| Formula | Symmetry | Case | Functional | Remark | Result |
|---|---|---|---|---|---|
| La₃O₄ (321) surface | I4̄3d | - | ML-DFT (r2SCAN) | - | surface energy per unit area 0.75 J/m2 |
| La₂TiGe₃Pd₄ | P4/mmm | - | ML-DFT (r2SCAN) | - | bare plasma frequency ω_pl 3.19 eV |
| Ga₂SiO₃ (213̄1) surface | P3̄1m | - | ML-r2SCAN+rVV10 | - | surface energy per unit area 0.49 J/m2 |
| film of Ru(0001) on W₂C(101) (ζ-Fe2N structure) | - | - | ML-r2SCAN+rVV10 | this method failed a lab check | interface separation energy 4.73 J/m2 |
| amorphous GaSrON (36.4 at.% Ga, 6.9 at.% Sr, 47 at.% O and 9.6 at.% N) | - | - | ML-DFT (r2SCAN) | a learned potential made the glass | predicted band gap including tail states 2.67 eV |
| Sc₆Mn₂CrSi₁₀ | I4/mmm | - | ML-DFT (r2SCAN) | - | modulus of rigidity 86 GPa |
| LaPdZn₂Ga | C2/m | - | ML-DFT (r2SCAN) | - | bare plasma frequency ω_pl 4.11 eV |
| monolayer SnO on TaSe2 | - | - | ML-r2SCAN+rVV10 | - | unrelaxed work of adhesion 0.25 J/m2 |
| Ir | Fm3̄m | dilute limit of Zn doping | ML-DFT (r2SCAN) | - | solution energy E_sol (elemental solute reference) -0.20 eV |
| monoclinic Ga₂O₃(100) on a trigonal Sm₂O₂S(011̄1) substrate | - | - | ML-r2SCAN+rVV10 with HSE06 band edges | 4f levels left out | VBO (Ga₂O₃ relative to Sm₂O₂S) -1.74 eV |
| Zn₀.₆₂₅Mg₀.₃₇₅S₀.₉₃₇₅Te₀.₀₆₂₅/AlAs interface on a (110) GaAs substrate | - | - | ML-HSE06+SOC | this method failed a lab check | VBO (Zn₀.₆₂₅Mg₀.₃₇₅S₀.₉₃₇₅Te₀.₀₆₂₅ relative to AlAs) -1.01 eV |
| rhombohedral ZnSnO₃(112̄0) on top of rhombohedral CaGa₂As₂(101̄4) | - | - | ML-r2SCAN+rVV10 | this method failed a lab check | work of separation per unit area 1.48 J/m2 |
| Cd₂TaN₃ | Ama2 | - | ML-DFT (r2SCAN) | - | bulk modulus 123 GPa |
| amorphous LaMgON (39.4 at.% La, 4.9 at.% Mg, 39 at.% O and 16.7 at.% N) | - | - | ML-r2SCAN+rVV10 | a learned potential made the glass | formation energy per atom -2.81 eV atom⁻¹ |
| Cmcm SnSe(010) on I-42d MgSiAs2(001) | - | - | ML-r2SCAN+rVV10 with HSE06 band edges | - | VBO (SnSe relative to MgSiAs₂) 0.43 eV |
| amorphous germanium zirconium barium oxide (Ge₀.₅₄Zr₀.₄₂Ba₀.₀₄O₁.₉₆) | - | - | ML-r2SCAN+rVV10 | a learned potential made the glass | mass density ρ_m 4.72 g/cm^3 |
| Ba₃(BO₃)P | P6₃/mmc | - | ML-r2SCAN+rVV10 | - | average LTC at 300 K excluding isotope scattering, from r2SCAN Boltzmann transport calculations 1.90 W m⁻¹ K⁻¹ |
| Be₂OTe | I4̄2d | - | ML-DFT (r2SCAN) | - | high-frequency dielectric constant 6.01 |
| palladium in titanium at 850 K | - | - | ML-DFT (r2SCAN) | - | segregation free energy at grain boundaries (ΔF_seg) -0.32 eV |
| CaZr₅ (0001) surface | P6/mmm | - | ML-DFT (r2SCAN) | - | work function 3.12 eV |
| Al₄CON₂ (102) surface | I4̄2m | from the bulk band edges | ML-DFT (r2SCAN) | - | VBM depth below vacuum 5.69 eV |
| Nb₄Ge₃ | P2/m | - | ML-DFT (r2SCAN) | - | predicted VBM–CBM gap 0.00 eV |
| BeCdSn₂Sb₄ | I4̄ | one beryllium and one cadmium atom with their lattice sites swapped, charge: 0 | ML-DFT (r2SCAN) | - | formation energy of a close antisite pair 0.03 eV |
| VS₂/Bi₂Te₃ monolayer | - | - | ML-r2SCAN+rVV10 | - | unrelaxed work of adhesion 0.29 J/m2 |
| Cu₁₀Te₄S₁₃ | Cm | - | ML-DFT (r2SCAN) | - | predicted VBM–CBM gap 0.14 eV |
| Fe₂PW₄Au₉ | Pm3̄m | one gold and one tungsten atom with their lattice sites swapped, charge: 0 | ML-DFT (r2SCAN) | - | formation energy of a close antisite pair 0.94 eV |
| bcc Ta(110) on top of α-Po(110) | - | - | ML-r2SCAN+rVV10 | this method failed a lab check | work of separation per unit area 2.72 J/m2 |
| SrSnO₃/LaScO₃ interface on a (001) PrScO₃ substrate | - | - | an ML model of a dielectric-dependent hybrid+SOC | this method failed a lab check | VBO (SrSnO₃ relative to LaScO₃) -0.67 eV |
| film of Rh(111) on V₂C(111) (ζ-Fe2N structure) | - | - | ML-r2SCAN+rVV10 | this method failed a lab check | interface separation energy 4.56 J/m2 |
| C₃H₅N₁₃O₂ (132̄) surface | C2/c | from the bulk band edges | ML-DFT (r2SCAN) | - | VBM depth below vacuum 6.86 eV |
| Cu(NH₃)₂CO₃ | P2₁/c | - | ML-r2SCAN+U | - | modulus of rigidity 12.2 GPa |
| amorphous Hf64Al23Sn13 oxide | - | - | ML-r2SCAN+rVV10 | a learned potential made the glass | mass density ρ_m 7.98 g/cm^3 |